Compound & Symmetry & Functional & K$_{0}$ [GPa] \\
\hline
monoclinic La$_{4}$SiBiS$_{2}$ & #10 & ML-r2SCAN+rVV10 & 67 \\
trigonal Ti$_{16}$Al$_{6}$Fe$_{8}$Si$_{3}$ & #147 & ML-r2SCAN & 129 \\